Estimates from a network trained on simulations

crystal & functional & remark & formation energy [eV/atom] \\
\hline
a-Ge$_{33}$Si$_{33}$Se$_{28}$S$_6$ & ML-r2SCAN+rVV10 & a learned potential made the glass & -0.07 \\
amorphous Sb12Ga61Ge10S17 & ML-r2SCAN+rVV10 & a learned potential made the glass & -0.09 \\
amorphous P35Sn27Ta21Al17 oxide & ML-r2SCAN+rVV10 & a learned potential made the glass & -2.48 \\
amorphous 82.5HfO$_2$·13Y$_2$O$_3$·4.5SiO$_2$ & ML-r2SCAN+rVV10 & a learned potential made the glass & -3.75 \\
amorphous Zr69Co26Hf5 oxide & ML-r2SCAN+rVV10 & a learned potential made the glass & -3.31 \\
a-Ta$_{43}$Ge$_{41}$Si$_8$Sb$_8$ & ML-r2SCAN+rVV10 & a learned potential made the glass & -0.02 \\
amorphous 47ZrO$_2$·41SiO$_2$·12TeO$_2$ & ML-r2SCAN+rVV10 & a learned potential made the glass & -3.04 \\
a-Hf$_{0.66}$Y$_{0.19}$Zr$_{0.15}$O$_{1.457}$N$_{0.298}$ & ML-r2SCAN+rVV10 & a learned potential made the glass & -3.38 \\
a-Bi$_{36}$Si$_{55}$Sb$_2$S$_7$ & ML-r2SCAN+rVV10 & a learned potential made the glass & 0.12 \\
a-As$_{31}$Te$_{61}$Se$_8$ & ML-r2SCAN+rVV10 & a learned potential made the glass & 0.11 \\
a-Al$_{0.56}$Mg$_{0.29}$Hf$_{0.15}$O$_{0.73}$N$_{0.467}$ & ML-r2SCAN+rVV10 & a learned potential made the glass & -2.44 \\
amorphous Sn71Sr17Si12 oxynitride with 50% N & ML-r2SCAN+rVV10 & a learned potential made the glass & -1.25 \\
amorphous Si80Ti10Zr7La3 oxide & ML-r2SCAN+rVV10 & a learned potential made the glass & -3.06 \\
a-Hf$_{0.79}$Si$_{0.16}$Al$_{0.05}$O$_{1.317}$N$_{0.439}$ & ML-r2SCAN+rVV10 & a learned potential made the glass & -3.05 \\
a-Mg$_{57}$Ge$_{43}$ & ML-DFT (r2SCAN) & a learned potential made the glass & -0.03 \\
Fe$_{40}$Ca$_{40}$Y$_{20}$ metallic glass & ML-DFT (r2SCAN) & a learned potential made the glass & 0.19 \\
a-Ge$_{21}$As$_{21}$Se$_{58}$ & ML-r2SCAN+rVV10 & a learned potential made the glass & -0.12 \\
a-Ga$_6$Se$_{20}$S$_{74}$ & ML-r2SCAN+rVV10 & a learned potential made the glass & 0.01 \\
amorphous 57ZnO·16.3In$_2$O$_3$·26.7SiO$_2$ & ML-r2SCAN+rVV10 & a learned potential made the glass & -2.03 \\
amorphous 47.4SiO$_2$·37SrO·11Al$_2$O$_3$·4.6B$_2$O$_3$ & ML-r2SCAN+rVV10 & a learned potential made the glass & -3.14 \\
a-Hf$_{0.66}$Al$_{0.34}$O$_{0.732}$N$_{0.732}$ & ML-r2SCAN+rVV10 & a learned potential made the glass & -2.54 \\
amorphous Si93Zr7 oxynitride with 11% N & ML-r2SCAN+rVV10 & a learned potential made the glass & -2.75 \\
amorphous 37B$_2$O$_3$·32.9MgO·30.1SnO$_2$ & ML-r2SCAN+rVV10 & a learned potential made the glass & -2.41 \\
Fe$_{47}$W$_{18}$B$_{35}$ metallic glass & ML-DFT (r2SCAN) & a learned potential made the glass & 0.03 \\
a-Cr$_{38}$Y$_9$H$_{53}$ (1.324 g/cm3) & ML-r2SCAN+rVV10 & a learned potential made the glass & -0.01 \\
amorphous 65.9ZrO$_2$·18.4TiO$_2$·8.1La$_2$O$_3$·7.6HfO$_2$ & ML-r2SCAN+rVV10 & a learned potential made the glass & -3.65 \\
amorphous Si63B25Ge12 oxide & ML-r2SCAN+rVV10 & a learned potential made the glass & -2.71 \\
amorphous Ge46Se31S23 & ML-r2SCAN+rVV10 & a learned potential made the glass & -0.16 \\
amorphous Ge54Ti4S22Se20 & ML-r2SCAN+rVV10 & a learned potential made the glass & -0.15 \\
amorphous As20Sn25Ge12Se43 & ML-r2SCAN+rVV10 & a learned potential made the glass & -0.16 \\
a-Sn$_{13}$Ga$_{12}$Se$_{75}$ & ML-r2SCAN+rVV10 & a learned potential made the glass & -0.26 \\
amorphous Hf53Ni26La14Al7 oxide & ML-r2SCAN+rVV10 & a learned potential made the glass & -3.36 \\